Every entry in this file is a machine-learned estimate of what the listed functional would return, not a calculated or measured result. Some random noise has been added.

If you need the pair binding energy for a single Zn atom replacing Ge and Br at a site normally held by Ge in adjacent positions in the Ge (Fd-3m) lattice (remark: all defects neutral), ML-estimated HSE06 gives 1.8 eV.
The trap binding energy (last interstitial only, all species neutral, positive if trapped) for a vacancy whose nearest neighbours include one Be in Ge with one Co atom in an interstitial position attached, according to ML-estimated HSE06, is 2.95 eV.
In this work, the interstitial binding energy (relative to the existing neutral cluster and a distant neutral interstitial, positive if bound) for the defect in Ge (Fd-3m) made by adding a single Pt interstitial to the BV complex at the ML-estimated HSE06 level is 4.7 eV.
With the ML-estimated HSE06 functional, the interstitial binding energy (relative to the existing neutral cluster and a distant neutral interstitial, positive if bound) for interstitial H trapped by the vacancy-dopant cluster S2V in germanium works out to 1.85 eV.
According to ML-estimated HSE06, the pair stabilization energy (energy saved by combining two neutral defects into a neutral complex) for substitutional Cd on the Si site in the first coordination shell of a substitutional Ru atom in silicon equals 0.4 eV.
The table lists the ML-estimated HSE06 binding energy of the added interstitial for an extra Zn atom between lattice sites added to a single B2V defect in germanium (remark: all defects neutral) as 4.7 eV.
As for S occupying one Si site next to substitutional Re on the Si site in Si (Fd-3m), the pair dissociation energy (energy needed to split the neutral pair into isolated neutral defects) with ML-estimated HSE06 comes out at about 2.17 eV.
